Learned estimates of DFT results (not first-principles results).

| Crystal | Method | Remark | Schottky barrier height for electrons [eV] |
|---|---|---|---|
| monolayer arsenene on Pt(111) | ML-r2SCAN+rVV10 with HSE06 band edges | this method failed a lab check | 0.91 |